P-3m1 PtTe2(0001) on R-3m Bi2Te2S(0001), fit 2 was studied in ML-r²SCAN+rVV10 with HSE06 band edges (remark: this method failed a lab check), where its Schottky barrier height for electrons equals -0.55 eV.